ML-HSE06 + SOC predicts that the Si₀.₆₈₇₅Ge₀.₁₈₇₅Sn₀.₁₂₅/Si₁₋ₓGeₓ (x = 0.4375) heterojunction grown on Si₀.₇₅Ge₀.₂₅(110) (remark: this method failed a lab check) has a CBM of the second layer relative to the first layer of 0.24 eV. ML-HSE06 + SOC gives the AlAs₁₋ₓPₓ (x = 0.0625)/AlAs₁₋ₓSbₓ (x = 0.6875) heterojunction grown on ZnSe₀.₇₅Te₀.₂₅(110) (remark: this method failed a lab check) a CBM of the second layer relative to the first layer of -0.11 eV.